The numbers that follow are not calculations or measurements: all are machine-learned estimates of what the specified method would give. Some random noise has been added.

Checked the estimated HSE06 trapping energy (energy released when the neutral cluster binds one more neutral interstitial) for a complex of one vacancy and three Bi on adjoining lattice sites in Ge (Fd-3m) with Ta at an interstitial site attached and got 1.4 eV.
The interstitial-to-cluster binding energy for the defect in Si made by adding the Li_i defect to the S3V cluster (remark: all defects neutral), according to estimated HSE06, is about 1.8 eV.
With exchange and correlation described by estimated HSE06, the binding energy for a pair of adjacent defects in quartz-type GeO2 comprising substitutional Bi on the O site and interstitial Cu (remark: all defects neutral) is about 1.5 eV.
Our estimated HSE06 estimate of the binding energy for a defect pair in zinc-blende InP with one Pd atom in an interstitial position next to substitutional Bi on the P site (remark: all defects neutral) is 0.1 eV.
Within the estimated r2SCAN approximation, the energy of segregation (dopant at the optimal interface site minus dopant in the semiconductor) for CoSi2 (fluorite type) on SiGe(110) with one Al atom in an interstitial position at the interface (remark: an idealized interface) takes the value about -2.1 eV.
For As occupying one N site in the first coordination shell of a single Bi atom replacing N in bulk hexagonal BN, the estimated HSE06 pair binding energy (energy of the isolated neutral defects minus that of the neutral pair) is 0.6 eV.
Modelling the CuAu(101)/Ti-ended TiB2(0001) (aluminium diboride structure) junction incorporating Mn at 3.2 atoms per nm² (remark: this method has passed no lab check, and failed one on pairs that react) with estimated r2SCAN+rVV10, one finds that the work of separation (relaxed, with the impurity staying on whichever surface gives the lower energy) is about 4.02 J/m2.
Based on estimated r2SCAN, the work of separation (relaxed separated slabs minus the joined interface, per unit area, with the impurity on its preferred side) for an overlayer of Pt(001) on matlockite-type BiOCl(001) with 13.2 atoms/nm² of Mg at the buried interface (remark: not checked against measurements) is estimated at about 0.3 J/m².
With the estimated HSE06 functional, the association energy (energy released on pairing, with all species neutral) for Ca at a site normally held by Si adjacent to a single Ni atom replacing Si in SiGe works out to 0.86 eV.
Note on In2O3(01-12) (corundum structure) coated with Cu(111), with 0.81 ML of H at the boundary (remark: not checked against measurements): relaxed work of separation (cost per unit area of detaching the film, with the impurity on the more favourable face) with estimated r2SCAN is about 0.7 J/m².
Estimated HSE06 puts the pair binding strength (energy by which the neutral pair lies below its separate neutral constituents) for substitutional Mn on the Si site as a nearest neighbour of a single Zr atom replacing Si in Si at about 1.5 eV.
Q: What is the estimated r2SCAN interface segregation energy for Al at a site normally held by Ge at the boundary between Ge(001) and a film of PtIn2 (remark: an idealized interface)? A: about -0.7 eV.
Within estimated HSE06, the pairwise binding energy for a defect pair in germanium with one Bi atom in place of a host Ge atom next to the B interstitial (remark: all defects neutral) comes to 0.5 eV.
